Estimates, from a fitted model

Columns: ML-estimated ion-clamped dielectric constant; ML-estimated formation enthalpy [eV per atom]; ML-estimated shear modulus μ [GPa]; ML-estimated volume per atom [Å³]
Rb4Si3Bi6O17, 4.05, -1.99, 32, 16.26
Al0.6272La0.0128Au0.13Ga0.23N, 5.01, -1.10, 90, 11.44
SmFSe, 5.8, -3.14, 47, 19.26
Cs2NiS2, 3.80, -1.04, 8, 33.1
Sn3(BiO3)4, 5.01, -1.62, 56, 14.27
Fm-3m Hf0.95Y0.05O1.9, 4.59, -3.89, 110, 11.29
MnBi0.26Sb1.74S4 (R-3m, No. 166), 10.6, -0.51, 15, 23.2
NaGd6BiO11, 4.35, -3.23, 53, 14.82
Lu2FeSe4, 6.8, -1.51, 25, 25.1
Sr0.3Ca0.7N6, 3.07, 0.04, 21, 13.91
Hf3O3P2, 8.5, -2.75, 77, 14.84
Li4SrSb2, 8.1, -0.86, 27, 22.8
Na8Be3O7, 2.43, -2.11, 32, 12.07
AlPb2F7, 2.83, -2.94, 27, 13.81
Zn1.4Sn0.6P2, 9.9, -0.33, 42, 21.1
K4BaHgO4, 3.23, -1.59, 18, 21.4
R32 SrAl2Ga2O7, 2.73, -2.96, 42, 13.89
KFe(WO4)2, 3.57, -2.12, 23, 16.25
YbDyO3 (Pnma, No. 62), 3.88, -3.83, 76, 13.41
In0.88Ga0.12As, 12.2, -0.30, 30, 27.2
Ca0.79SeCo0.21, 5.7, -1.80, 27, 24.8
Sr3In4O9, 3.94, -2.35, 51, 14.52
Sm2FeO4, 4.66, -3.11, 58, 13.36
Si0.2Ge0.8O2 (P3_121, No. 152), 2.79, -2.18, 32, 12.93